# ML estimates for materials that may not exist (not simulated directly)

ML-r2SCAN run on Mg2La/3C-SiC(100) interface finished: interfacial energy γ = 1.38 J/m2
ML-r2SCAN run on Ta2Ni on diamond(110) finished: interfacial energy γ = 3.47 J/m2
ML-r2SCAN run on YIn on diamond(111) finished: interfacial energy γ = 2.61 J/m2
ML-r2SCAN run on Ni2Ga3/AlN(0001) interface finished: interfacial energy γ = 2.20 J/m2
ML-r2SCAN run on LaSe/AlSb(001) interface finished: interfacial energy γ = 0.22 J/m2
ML-r2SCAN run on Pt3Pb on GaN(10-10) finished: interfacial energy γ = 0.96 J/m2
ML-r2SCAN run on Y3Ge5/AlN(10-10) interface finished: interfacial energy γ = 1.41 J/m2
ML-r2SCAN run on CaSi2 on AlAs(001) finished: interfacial energy γ = -0.26 J/m2